Learned estimates of DFT results for known or invented materials.

Gd2Ni2O5 in C2/c by ML-DFT-r2SCAN -> estimated E_gap 1.40 eV
Pmc21 AlGaN2(010) [wurtzite (10-10)] on P63/mmc MoSe2(0001) by ML-r²SCAN+rVV10 (remark: this method failed a lab check) -> interfacial work of separation 0.46 J m-2
amorphous aluminum silicon boron oxynitride (Si/(Al+Si+B) = 0.25, B/(Al+Si+B) = 0.15, N/(N+O) = 0.05) by ML-r²SCAN with HSE06's shift (remark: a learned potential made the glass; this method failed a lab check) -> estimated Tauc band gap 6.05 eV
MgSnSe2 in P63/mmc by ML-HSE06+D3 -> estimated E_gap 0.46 eV
Mg₁₀H₆CdN₄PdS₄ in P4₂/mmc by ML-r²SCAN+rVV10 -> shear modulus 52 GPa
AlGaN₂ (0001̄)–RhSi interface by ML-r²SCAN with HSE06 band edges (remark: this method failed a lab check) -> Schottky barrier height for electrons 1.53 eV
ordered ZrUTe₀.₅Se₀.₅ in C2/m by ML-DFT-HSE06 -> estimated E_gap 0.00 eV
AlN (0001̄)–Ni₃Sn₄ interface by ML-r²SCAN with HSE06 band edges (remark: this method failed a lab check) -> Schottky barrier height for electrons 3.05 eV
C₁₃H₁₃BrN₂O₂ in P2₁/c by ML-r²SCAN+rVV10 -> conduction-band effective mass 6.5 mₑ
bilayer SrGa2Se4 by ML-r²SCAN+rVV10 (remark: this method failed a lab check) -> work of adhesion 0.269 J m-2
BaNi₄MoO₈ in P2₁/c by ML-DFT-HSE06 -> ion-clamped dielectric constant 4.90
In₀.₅Ga₀.₅As₀.₀₆₂₅Sb₀.₉₃₇₅/InₓGa₁₋ₓSb (x = 0.125) heterostructure on a (110) GaSb substrate by ML-HSE06 + spin-orbit coupling (remark: this method failed a lab check) -> VBO (In₀.₅Ga₀.₅As₀.₀₆₂₅Sb₀.₉₃₇₅ relative to In₀.₁₂₅Ga₀.₈₇₅Sb) 0.10 eV
Bi₂In₄S₉ (100) [P2₁/m] covered by VNi₃ (112) [I4/mmm] by ML-r²SCAN+rVV10 with HSE06 band edges (remark: this method failed a lab check) -> Schottky barrier height for electrons 0.22 eV
In0.0625Al0.9375As0.5P0.5/In0.1875Ga0.8125As0.75Sb0.25 on GaAs(001) by ML-HSE06 + spin-orbit coupling (remark: this method failed a lab check) -> VBO (In₀.₀₆₂₅Al₀.₉₃₇₅As₀.₅P₀.₅ relative to In₀.₁₈₇₅Ga₀.₈₁₂₅As₀.₇₅Sb₀.₂₅) -1.19 eV
Re (0001) deposited on HfO₂ (1̄11) (baddeleyite structure) by ML-r²SCAN+rVV10 with HSE06 band edges -> Schottky barrier height for electrons 2.03 eV
amorphous SiO2/HfO2 with an oxide layer of 75% Zr and 25% Sr by ML-DFT-r2SCAN (remark: a learned potential made the glass; this method failed a lab check; the HfO2 is largely crystalline) -> shift in threshold voltage -0.417 V
MgGa₂GePd₇ in C2/m by ML-DFT-r2SCAN -> estimated E_gap 0.00 eV
I41/a SrZnF4(001) on P-4m2 Ga2AsP(100) [zincblende (110)] by ML-r²SCAN+rVV10 with HSE06 band edges -> VBO (SrZnF₄ relative to Ga₂AsP) -5.48 eV
Th₄Ge₃S in I4/mmm, (105)-oriented surface by ML-DFT-r2SCAN -> S adsorption energy (r2SCAN) -2.35 eV
a-H₀.₄₆O₀.₁₉Si₀.₁₈Cr₀.₁₇ (ρ = 1.943 g/cm³) by ML-r²SCAN+rVV10 (remark: a learned potential made the glass) -> energy of formation -0.70 eV atom⁻¹
Zn₇Be₈IrS₁₆ in P1 by ML-DD-r²SCANH with spin-orbit coupling -> estimated E_gap 2.07 eV
K3UO4(OH)2·3H2O in C2/c by ML-DFT-HSE06 -> ion-clamped dielectric constant 2.52
AgSbHfS₄ in Cm by ML-DFT-r2SCAN -> conduction-band effective mass 0.58 mₑ
In₀.₁₂₅Al₀.₅Ga₀.₃₇₅N/AlₓGa₁₋ₓN (x = 0.0625) heterostructure on a (0001) Al₀.₄₃₇₅Ga₀.₅₆₂₅N substrate by ML-HSE06 + spin-orbit coupling (remark: this method failed a lab check) -> CBO (Al₀.₀₆₂₅Ga₀.₉₃₇₅N relative to In₀.₁₂₅Al₀.₅Ga₀.₃₇₅N) -0.09 eV
ZnₓMg₁₋ₓTe (x = 0.75)/InAs₁₋ₓSbₓ (x = 0.25) heterostructure on a (001) InAs substrate by ML-HSE06 + spin-orbit coupling (remark: this method failed a lab check) -> CBO (InAs₀.₇₅Sb₀.₂₅ relative to Zn₀.₇₅Mg₀.₂₅Te) -1.53 eV
a-Ta₀.₄₉Ti₀.₂₇Nb₀.₂₄O₂.₃₇ by ML-r²SCAN+rVV10 (remark: a learned potential made the glass) -> energy of formation -3.04 eV atom⁻¹
SrAu₂O₄ in Cc by ML-r²SCANh (remark: without LO-TO splitting) -> maximum zone-center phonon frequency (no LO-TO splitting) 667 cm⁻¹
I-42d CuInS2(101) on Pm-3m SrTiO3(100) by ML-r²SCAN+rVV10 with HSE06 band edges -> VBO (CuInS₂ relative to SrTiO₃) 1.79 eV
ScTiBe2Ge2 in P-3m1, (01-14) surface by ML-DFT-PBEsol -> work function φ 4.35 eV
ordered In₀.₅Al₀.₅As in P4̄m2, yttrium-on-indium substitution, at the chemical potential limit most favorable to the defect by ML-r²SCAN+rVV10 with HSE06 band edges (remark: further charges may be stable) -> defect formation energy E^f for a mid-gap Fermi level 1.80 eV
ZnZr(BO₃)₂ in R3̄ by ML-HSEsol -> estimated E_gap 6.05 eV
W2GaC in P63/mmc by ML-DFT-r2SCAN -> estimated E_gap 0.00 eV